{"formula": "La4Co4Pt", "sg": "C2/m", "xc": "ML-r²SCAN", "universal elastic anisotropy index": 1.10}
{"formula": "hexagonal ZrFe6Ge6", "sg": "No. 191", "xc": "ML-r²SCAN", "phonon free energy at 50 K [meV atom⁻¹]": 35.5}
{"formula": "BeAlGaSiMo10Os2", "sg": "P4mm", "xc": "ML-r²SCAN", "spin-wave bandwidth [meV]": 204}
{"formula": "cubic NaCl(100)/zinc-blende ZnTe(110) interface", "xc": "ML-r²SCAN+rVV10", "d_min (film–substrate) [angstrom]": 2.89}
{"formula": "monoclinic BiCoVO5", "sg": "No. 12", "xc": "ML-r²SCAN+U+rVV10", "density [g/cc]": 6.33}
{"formula": "trigonal MgAu2ZnCr", "sg": "No. 156", "xc": "ML-r²SCAN", "hyperbolic window width [eV]": 0.000}
{"formula": "monoclinic copper diphosphide (CuP2)", "sg": "No. 14", "case": "for T = 300 K", "xc": "ML-r²SCAN", "heat-capacity-weighted phonon–phonon linewidth in per cent of frequency": 3.06}
{"formula": "chalcopyrite ZnSiSb2", "xc": "ML-r²SCAN", "dimensionless Fröhlich coupling strength for electrons": 0.038}